Machine-learning estimates, not calculations

crystal & method & remark & W_sep [J/m^2] \\
\hline
I4_1/amd dimolybdenum nitride (001)/P-4m2 InGaAs2 (100) [zincblende (110)] interface & surrogate r2SCAN+rVV10 & this method failed a lab check: work of separation & 1.77 \\
I4/mmm lead tetrafluoride (001)/P-3m1 hafnium disulfide (0001) interface & surrogate r2SCAN+rVV10 & - & 0.22 \\
R-3m Pt2Te3 (0001)/P4/mmm potassium tetrachloropalladate(II) (100) interface & surrogate r2SCAN+rVV10 & this method failed a lab check: work of separation & 0.18 \\
P42/mnm CrO2(110) on F-43m ZnTe(110) & surrogate r2SCAN+rVV10 & this method failed a lab check: work of separation & 1.02 \\
Cmcm YGe (001)/Immm CsS (101) interface & surrogate r2SCAN+rVV10 & this method failed a lab check: work of separation & 1.24 \\
F-43m YNiBi (110)/P4/nmm SmSF (001) interface & surrogate r2SCAN+rVV10 & - & 1.24 \\
Pnma ZrPtGe (001)/Pnma tin monosulfide (100) interface & surrogate r2SCAN+rVV10 & this method failed a lab check: work of separation & 1.16 \\
Pa-3 palladium diarsenide (110)/R-3m thallium bismuth sulfide (10-14) interface & surrogate r2SCAN+rVV10 & this method failed a lab check: work of separation & 0.76 \\
P6/mmm YGa2 (10-11)/Fm-3m xenon (100) interface & surrogate r2SCAN+rVV10 & this method failed a lab check: work of separation & 0.22 \\
Pnma TiSi(001) on Fm-3m LaMg3(100) & surrogate r2SCAN+rVV10 & - & 1.98 \\
P4/nmm LaSF(001) on Pm-3m Mg3NF3(100) & surrogate r2SCAN+rVV10 & - & 0.97 \\
P63mc AlN(10-10) on Pnma Ca2Sn(100) & surrogate r2SCAN+rVV10 & - & 1.54 \\
P-3m1 dititanium oxide (01-11)/P6_3/mmc magnesium (10-11) interface & surrogate r2SCAN+rVV10 & - & 1.87 \\
P4_2/mnm tin dioxide (110)/Fm-3m cadmium fluoride (110) interface & surrogate r2SCAN+rVV10 & - & 1.36 \\
Fm-3m calcium (100)/Pnma thorium disulfide (100) interface & surrogate r2SCAN+rVV10 & this method failed a lab check: work of separation & 1.69 \\
I-42m copper zinc germanium sulfide (110)/I-42d copper indium sulfide (110) interface & surrogate r2SCAN+rVV10 & - & 0.77 \\
P-3m1 Ta2C(0001) on C2/m Pt3Si(110) & surrogate r2SCAN+rVV10 & - & 5.64 \\
P63/mmc Cr2AlC(0001) on Fd-3m Mg2GeO4(111) & surrogate r2SCAN+rVV10 & this method failed a lab check: work of separation & 3.38 \\
P-6m2 molybdenum monocarbide (10-10)/F-43m ScNiBi (110) interface & surrogate r2SCAN+rVV10 & this method failed a lab check: work of separation & 2.92 \\
calcite-type magnesium carbonate (10−14) with an yttrium (0001) overlayer & surrogate r2SCAN+rVV10 & this method failed a lab check: a work of adhesion's change between two substrates & 0.82 \\
P4/mmm NbIr (110)/Cmcm BaPd (010) interface & surrogate r2SCAN+rVV10 & - & 1.97 \\
Imm2 Cu2SnTe3 (010)/Cmcm hafnium digermanide (021) interface & surrogate r2SCAN+rVV10 & - & 0.83 \\
P2_13 cobalt monosilicide (111)/R-3m thorium(IV) nitride (0001) interface & surrogate r2SCAN+rVV10 & this method failed a lab check: work of separation & 2.37 \\
P6_3/mmc boron nitride (0001)/I4/mcm thallium indium diselenide (211) interface & surrogate r2SCAN+rVV10 & - & 0.28 \\
Pm-3m Ti3InN (111)/F-43m indium phosphide (110) interface & surrogate r2SCAN+rVV10 & this method failed a lab check: work of separation & 2.35 \\
P-3m1 CaZn2As2 (0001)/Fm-3m potassium hexachloropalladate(IV) (111) interface & surrogate r2SCAN+rVV10 & - & 0.87 \\
Pm-3m SmRh (110)/Cmcm V2B3 (010) interface & surrogate r2SCAN+rVV10 & - & 3.72 \\
Fm-3m silver (110)/Pnma ZrPtGe (101) interface & surrogate r2SCAN+rVV10 & - & 2.12 \\
Im-3m lithium (111)/P4/mbm Nb3B2 (110) interface & surrogate r2SCAN+rVV10 & - & 2.73 \\
P4/nmm ZrSiSe(001) on P42/mnm RuO2(110) & surrogate r2SCAN+rVV10 & - & 0.44 \\
I4/m Hf5Te4 (110)/P4/mmm iron platinum (001) interface & surrogate r2SCAN+rVV10 & - & 2.16 \\
Pnma titanium monosilicide (110)/P2_1/c molybdenum dioxide (10-1) interface & surrogate r2SCAN+rVV10 & - & 2.29 \\